{"formula": "GeTi₃O₈", "sg": "P1̄", "case": "calculated at 300 K", "xc": "ML-r²SCAN", "median lifetime (heat carriers) [ps]": 4.7}
{"formula": "Ba2LaSbO6", "sg": "R-3", "case": "at 300 K", "xc": "ML-r²SCAN", "median lifetime (heat carriers) [ps]": 0.76}
{"formula": "Zn₂ScTaO₆", "sg": "R3", "case": "calculated at 300 K", "xc": "ML-r²SCAN", "median lifetime (heat carriers) [ps]": 7.6}
{"formula": "BaGe₆N₈", "sg": "Imm2", "case": "calculated at 300 K", "xc": "ML-r²SCAN", "median lifetime (heat carriers) [ps]": 16.6}
{"formula": "Y7Al2Te7Rh7S10", "sg": "P-1", "case": "at 300 K", "xc": "ML-r²SCAN", "median lifetime (heat carriers) [ps]": 12.3}
{"formula": "RbHg₂O₂I", "sg": "P2₁/c", "case": "calculated at 300 K", "xc": "ML-r2SCAN+rVV10", "median lifetime (heat carriers) [ps]": 3.84}
{"formula": "Sr₂MnP₂", "sg": "Ibam", "case": "calculated at 300 K", "xc": "ML-r2SCAN+rVV10", "median lifetime (heat carriers) [ps]": 12.8}
{"formula": "Ca₃(BO₃)P", "sg": "P6₃/mmc", "case": "calculated at 300 K", "xc": "ML-r²SCAN", "median lifetime (heat carriers) [ps]": 4.12}
{"formula": "Ba₃Al₂O₆", "sg": "R3̄", "case": "calculated at 300 K", "xc": "ML-r²SCAN", "median lifetime (heat carriers) [ps]": 3.81}
{"formula": "BaWSbO₆", "sg": "P312", "case": "calculated at 300 K", "xc": "ML-r2SCAN+U", "median lifetime (heat carriers) [ps]": 6.9}
{"formula": "(NH₄)₂InF₅", "sg": "C2/c", "case": "calculated at 300 K", "xc": "ML-r²SCAN", "median lifetime (heat carriers) [ps]": 3.96}
{"formula": "BiSI", "sg": "P3m1", "case": "calculated at 300 K", "xc": "ML-r2SCAN+rVV10", "median lifetime (heat carriers) [ps]": 15.4}
{"formula": "NiV2O6", "sg": "C2/m", "case": "at 300 K", "xc": "ML-r2SCAN+rVV10", "median lifetime (heat carriers) [ps]": 3.00}
{"formula": "Li₂PdN₂O₇", "sg": "P2/m", "case": "calculated at 300 K", "xc": "ML-r²SCAN", "median lifetime (heat carriers) [ps]": 4.14}
{"formula": "Cs₂CuSbSe₄", "sg": "Fddd", "case": "calculated at 300 K", "xc": "ML-r2SCAN+rVV10", "median lifetime (heat carriers) [ps]": 5.9}
{"formula": "Lu₂Te₂S", "sg": "Cmcm", "case": "calculated at 300 K", "xc": "ML-r²SCAN", "median lifetime (heat carriers) [ps]": 9.9}
{"formula": "Cd₂VSbO₆", "sg": "R3", "case": "calculated at 300 K", "xc": "ML-r²SCAN", "median lifetime (heat carriers) [ps]": 12.6}
{"formula": "YSF", "sg": "R-3m", "case": "at 300 K", "xc": "ML-r²SCAN", "median lifetime (heat carriers) [ps]": 7.0}
{"formula": "HgGa₂Si₆Se₂", "sg": "P3̄m1", "case": "calculated at 300 K", "xc": "ML-r²SCAN", "median lifetime (heat carriers) [ps]": 15.5}
{"formula": "Cd3SrS4", "sg": "Cmmm", "case": "at 300 K", "xc": "ML-r2SCAN+rVV10", "median lifetime (heat carriers) [ps]": 7.3}
{"formula": "Sm₂O₂Se", "sg": "P3̄m1", "case": "calculated at 300 K", "xc": "ML-r²SCAN", "median lifetime (heat carriers) [ps]": 19.6}
{"formula": "Al₂(CN₂)₃", "sg": "R3̄c", "case": "calculated at 300 K", "xc": "ML-r²SCAN", "median lifetime (heat carriers) [ps]": 5.3}
{"formula": "Ba₄Bi₂Se", "sg": "I4̄2d", "case": "calculated at 300 K", "xc": "ML-r2SCAN+rVV10", "median lifetime (heat carriers) [ps]": 10.0}
{"formula": "RbSb₃O₈", "sg": "P3m1", "case": "calculated at 300 K", "xc": "ML-r²SCAN", "median lifetime (heat carriers) [ps]": 3.67}